crystal  space group  method  result
Al$_{3}$Ir$_{2}$Sr$_{3}$  Cmcm  ML-r²SCAN  interband imaginary permittivity ε″ at 0.5 eV 58
AlNiFe$_{2}$C  P4/mmm  ML-r²SCAN  daylight transmittance of a 10 nm film 31.0 %
Bi$_{3}$Ni$_{3}$Ti$_{2}$  I-4m2  ML-r2SCAN+rVV10  speed of sound (transverse waves) 2.10 km/s
AgSb$_{5}$Se$_{8}$  P-42m  ML-r2SCAN+rVV10 and r2SCAN  effective g$_{33}$ along the optimum direction 41 mV m/N
Sn$_{2}$InCs$_{3}$Br$_{6}$Cl$_{3}$  Imm2  ML-r2SCAN+rVV10 shifted to the HSE06 gap  zero-frequency electronic birefringence Δn(0) 0.32
ZnCu$_{2}$Cr  P4/mmm  ML-r²SCAN  density of states at the Fermi level 0.298 per eV per atom
ordered SrZr$_{0.75}$Ti$_{0.25}$O$_{3}$  I4mm  ML-r²SCAN  average ħω_LO 67.8 meV
C$_{4}$H$_{16}$Cl$_{4}$CuN$_{2}$O$_{2}$  C2/c  ML-r2SCAN+rVV10 shifted to the HSE06 gap  photon energy at which the direct absorption coefficient reaches 1 μm⁻¹ 3.26 eV